Estimates for ideal, clean interfaces

At the ML-predicted r2SCAN+rVV10 level, Fd-3m ScNi2(110) on Pm-3n Mo3Ge(100) shows an interface separation energy of 4.4 J m⁻².
According to ML-predicted r2SCAN+rVV10, Nb₂GaC(0001) on a VIr₃(111) substrate has an interface separation energy of 5.9 J m⁻².
At the ML-predicted r2SCAN+rVV10 level, Pd₃Te₂(010) on a ThTe(111) substrate shows an interface separation energy of 2.9 J m⁻².
At the ML-predicted r2SCAN+rVV10 level, V₃Si(100) on a Pt₃Si(101̄) substrate shows an interface separation energy of 4.6 J m⁻².